Calculated results with some random noise added

Within approximate HSE06, Si replacing Hf adjacent to Y replacing Hf in monoclinic HfO2 (remark: the host may rearrange around Si_Hf–Y_Hf(+1)) is found to have a double donor level (2+/+) above E_v of 0.42 eV.
Within approximate HSE06, As replacing N adjacent to Li replacing Ga in GaN (remark: As_N–Li_Ga can rearrange into a lower defect) is found to have a double acceptor level (-/2-) above E_v of 2.06 eV.
C replacing O adjacent to Ge replacing Al in alpha-Al2O3 was studied in approximate HSE06 (remark: C_O–Ge_Al(+7) can rearrange into a lower defect; C_O–Ge_Al(+7) is lower with its parts further apart; C_O–Ge_Al(+7) may not be converged; C_O–Ge_Al(+5) may not be converged; the host may rearrange around C_O–Ge_Al(+7)), where its transition level (7+/5+) above E_v equals 0.19 eV.
Within approximate HSE06, a selenium–tungsten divacancy in 2H-WSe2 (remark: v_Se–v_W(-3) may not be converged; the host may rearrange around v_Se–v_W(-2)) is found to have a triple acceptor level (2-/3-) above E_v of 2.07 eV.